Crystal  Symmetry  System  Functional  Remark  Result
Ag₂ZnPdSe₂S₂(031) slab  C2, No. 5  -  ML-r²SCAN+rVV10  -  E_surf 0.56 J/m^2
CaBi₂S₄(11̄0) slab  P1̄, No. 2  from the bulk band edges  ML-HSE06  -  VBM depth below vacuum 5.54 eV
β-Al0.25Ga1.75O3/β-In0.5Ga1.5O3 on β-Al1.25Ga0.75O3(010)  -  -  an ML model of a dielectric-dependent hybrid with spin–orbit coupling  this method failed a lab check  valence band lineup (β-Al₀.₂₅Ga₁.₇₅O₃ measured from β-In₀.₅Ga₁.₅O₃) -0.09 eV
SrAl₄O₇(100) slab  C2/c, No. 15  -  ML-r2SCAN  -  VBM depth below vacuum 5.29 eV
KAu(NO₃)₄(101) slab  I4̄, No. 82  -  ML-r2SCAN  -  VBM depth below vacuum 7.75 eV
PbClF  P4/nmm, No. 129  -  ML-r2SCAN  -  m_h 1.64 m₀
Na4Al4Si19  I-43m  Hg on Si's site, in the growth that favours it most  ML-r²SCAN with HSE06 band edges  further charges may be stable  defect formation enthalpy with the Fermi energy at midgap 1.46 eV
La₇FeAgGe₄S₂₀  Cm, No. 8  temp. 300 K  ML-r2SCAN  -  isotopically pure κ_ph 0.76 W/(m·K)
Cs₂NaCoCl₆  Immm, No. 71  V_{Na} migration, ion charge: 1, path: the easiest  ML-r²SCAN+U+rVV10 on a learned potential's paths  -  activation barrier for hopping 1.14 eV
Y₁₂Re₅C₁₅  P6̄2m, No. 189  -  ML-r2SCAN  -  formation energy -0.50 eV atom⁻¹
crystalline NbC on amorphous HfSiO4  -  -  ML-r2SCAN  a learned potential made the glass  unrelaxed interfacial separation energy per unit area 1.08 J/m^2
NaBiHf₂O₆  R3, No. 146  temp. 300 K  ML-r2SCAN  -  isotopically pure κ_ph 2.93 W/(m·K)
TlSb₄O₆I  P6/mmm, No. 191  -  ML-r²SCAN+rVV10  -  m_h 0.92 m₀
AlAs0.875Sb0.125/Al0.25Ga0.75As0.9375Sb0.0625 on In0.625Ga0.375P(001)  -  -  ML-HSE06 with spin–orbit coupling  this method failed a lab check  conduction band lineup (Al₀.₂₅Ga₀.₇₅As₀.₉₃₇₅Sb₀.₀₆₂₅ measured from AlAs₀.₈₇₅Sb₀.₁₂₅) -0.03 eV
Na₈OI₃Cl₃  R3̄m, No. 166  -  ML-r²SCAN+rVV10  -  m_h 4.1 m₀
SiGe₃ channel with a La₀.₆Ta₀.₄O₁.₉ dielectric  -  -  ML-r²SCAN with hybrid band edges  a learned potential made the glass; this method failed a lab check  conduction band offset (La₀.₆Ta₀.₄O₁.₉ relative to SiGe₃) 2.35 eV